Approximate values from a learned model for possibly hypothetical materials:

VIr/CdTe(001) interface by ML-r2SCAN with HSE06 band edges (remark: this method failed a lab check) -> electron Schottky barrier 0.56 eV
Zr3In/In2AsP(001) interface by ML-r2SCAN with HSE06 band edges (remark: this method failed a lab check) -> electron Schottky barrier -0.14 eV
HfMo2/4H-SiC(0001) interface by ML-r2SCAN with HSE06 band edges (remark: this method failed a lab check) -> electron Schottky barrier 1.06 eV
Er2Pt/Si(100) interface by ML-r2SCAN with HSE06 band edges (remark: this method failed a lab check; 4f levels left out) -> electron Schottky barrier 0.19 eV
Ta2AlC on Ga2AsSb(110) by ML-r2SCAN with HSE06 band edges (remark: this method failed a lab check) -> electron Schottky barrier -0.11 eV
Hf2Si/AlGaAs2(001) interface by ML-r2SCAN with HSE06 band edges (remark: this method failed a lab check) -> electron Schottky barrier 0.81 eV
TaC on Ge(001) by ML-r2SCAN with HSE06 band edges (remark: this method failed a lab check) -> electron Schottky barrier 0.60 eV
ZrIr3 on GaN(10-10) by ML-r2SCAN with HSE06 band edges (remark: this method failed a lab check) -> electron Schottky barrier 1.20 eV